Surrogate-model predictions

When Re on Al's site next to a vacancy of O in α-Al2O3 [R-3c] is calculated with estimated HSE06, the energy lowering upon pairing, Re_Al(+1) + v_O(+1) → Re_Al–v_O(+2) is 0.71 eV.
When the nearest-neighbour configuration of Mg substituting for In and the Ga_P substitutional defect in ZB InP is calculated with ML-HSE06, the association energy for Ga_P(+2) + Mg_In(-1) → Ga_P–Mg_In(+1) is 1.07 eV.
We ran ML-estimated HSE06 on substitutional Sn on the Sc site adjacent to the Mn_i defect in bixbyite Sc2O3 (remark: shallow levels aren't counted) and found that its +1/0 level relative to the VBM is 4.1 eV.
We ran surrogate HSE06 on As_Te bound to a nearest-neighbour Te vacancy in the +1 charge state in ZnTe [F-43m] (zinc-blende) and found that its kinetic barrier to long-range diffusion is 1.61 eV.
We ran ML-estimated HSE06 on a nearest-neighbor pair of Ta replacing a W atom and substitutional Hf on the W sublattice in 2H-WSe2 [P63/mmc] (remark: shallow levels aren't counted) and found that its ε(-1/-2) above the valence band maximum is 0.62 eV.
When the 1NN complex of Cu at an interstitial site with one Y atom in place of a host Si atom in α-quartz SiO2 is calculated with ML-predicted HSE06 (remark: shallow levels aren't counted), the +2/+1 ionization level above the VBM is 0.36 eV.
We ran estimated HSE06 on a cobalt interstitial paired with an iron atom at an interstitial site in silicon (remark: shallow levels aren't counted) and found that its transition level above valence band (+2/+1) is 0.27 eV.
When a single Ag atom replacing Hf immediately neighbouring La occupying one Hf site in HfO2 [Pca21] is calculated with ML-HSE06 (remark: shallow levels aren't counted), the (-1/-2) level measured from the valence band maximum is 1.25 eV.
We ran ML-HSE06 on Te on the N sublattice adjacent to Ba at a site normally held by Si in β-Si3N4 and found that its energy lowering upon pairing, Ba_Si(-1) + Te_N(+1) → Ba_Si–Te_N(0) is 2.27 eV.
When sulfur at a carbon site paired with tin replacing a carbon atom in 4H-SiC is calculated with ML-estimated HSE06 (remark: shallow levels aren't counted), the transition level above valence band (+2/+1) is 2.57 eV.
We ran ML-HSE06 on C at a N site next to a Na_Ga substitution in wurtzite GaN [P63mc] (remark: shallow levels aren't counted) and found that its -1/-2 level, VBM-referenced is 1.43 eV.
We ran surrogate HSE06 on a complex of a Fe_La substitution and S at an O site in hexagonal La2O3 (remark: shallow levels aren't counted) and found that its E_C − ε(+6/+4) is 4.26 eV.